These calculated values have been blurred a little, so none is exact.

As for Pm-3n Nb3Te(111) on Fm-3m HfO2(111) (remark: this method failed a lab check: a barrier's change between two metals on one substrate), the EF − Ev at the interface with approximate r²SCAN+rVV10 with HSE06 band edges comes out at 3.9 eV.
With the approximate r²SCAN with HSE06 band edges functional, the EF − Ev at the interface for ScNiGa2 on O-terminated diamond(001) (remark: this method failed its lab check) works out to about 1.9 eV.
The approximate r²SCAN with HSE06 band edges functional places the EF − Ev at the interface for ScPd3 on β-Ga2O3(100) (remark: this method failed its lab check) at about 3.75 eV.
Note on TaTi on amorphous ZrO2 (remark: a learned potential made the glass; doubtful): EF − Ev at the interface with approximate r²SCAN with HSE06 band edges is about 4.23 eV.
As for Im-3m Ta (100)/Ibam Ba2ZnBi2 (010) (remark: this method failed a lab check: a barrier's change between two metals on one substrate), the EF − Ev at the interface with approximate r²SCAN+rVV10 with HSE06 band edges comes out at about 0.10 eV.
Method: approximate r²SCAN with HSE06 band edges; property: EF − Ev at the interface; structure: the InAlP2 (110)–AuGa2 interface (remark: this method failed a lab check: a barrier's change between two contacts on one III–V crystal; this method failed a lab check: a barrier's change between two nitrides or other such compounds on Si or Ge); value: 0.86 eV.
The approximate r²SCAN with HSE06 band edges number for the EF − Ev at the interface of a crystalline Ru gate on amorphous Al2O3 (remark: a learned potential made the glass; doubtful) is about 3.4 eV.
